Estimates for ideal, clean interfaces

crystal	method	remark	work of separation [J/m^2]
K<sub>2</sub>SnCl<sub>6</sub>(100) (Fm-3m) on BaHI(001) (P4/nmm)	ML-r²SCAN+rVV10	-	0.18
AuSn(10-10) (P6<sub>3</sub>/mmc) on TbAs(100) (Fm-3m)	ML-r²SCAN+rVV10	-	1.04
P4/mmm NbRu(101) on C2/m TiO(001)	ML-r²SCAN+rVV10	-	3.16
BaAg<sub>2</sub>(112) (Imma) on HfB<sub>2</sub>(10-11) (P6/mmm)	ML-r²SCAN+rVV10	-	1.96
Ir<sub>2</sub>Si(100) (Pnma) on Al(100) (Fm-3m)	ML-r²SCAN+rVV10	-	4.94
Zn(0001) (P6<sub>3</sub>/mmc) on BaAg<sub>2</sub>(011) (Imma)	ML-r²SCAN+rVV10	-	1.25
Cu(110) (Fm-3m) on Y<sub>6</sub>WO<sub>12</sub>(10-11) (R-3)	ML-r²SCAN+rVV10	this method failed a lab check: work of separation	1.28
P6/mmm TiB2(0001) on R-3m Pt3Te4(0001)	ML-r²SCAN+rVV10	-	2.76
Fm-3m Co2FeAl(111) on I4/mmm BaO2(110)	ML-r²SCAN+rVV10	this method failed a lab check: work of separation	2.93
PdGa(110) (P2<sub>1</sub>3) on ZnFe<sub>2</sub>O<sub>4</sub>(110) (Fd-3m)	ML-r²SCAN+rVV10	this method failed a lab check: work of separation	1.77
Re(0001) (P6<sub>3</sub>/mmc) on TbAs(100) (Fm-3m)	ML-r²SCAN+rVV10	-	2.5
CaBr<sub>2</sub>(110) (Pnnm) on BN(0001) (P6<sub>3</sub>/mmc)	ML-r²SCAN+rVV10	-	0.21